Estimates, from a fitted model

Columns: ML-estimated thermal conductivity κ [W m⁻¹ K⁻¹]; ML-estimated heat of formation [eV atom⁻¹]; ML-estimated volume per atom [Å^3]; ML-estimated bulk modulus [GPa]; ML-estimated Debye temperature [K]
Hg0.47Ge0.53Te: 0.80 -0.17 29 29.4 140
K2AgP0.95As0.05 (space group Cmcm): 1.2 -0.40 28 22.5 200
RbPr·H2Ag: 13 -0.35 22 32.8 210
In1.98Ga0.02FeSb: 8 -0.06 22 71 240
SrBiPO5: 1.6 -2.50 14.3 67 330
In0.48Ga0.52As: 10 -0.34 25 65 280
Sc0.96Yb0.04BO3: 18 -3.37 10.2 169 690
CaS3: 2.3 -1.25 21 41.8 320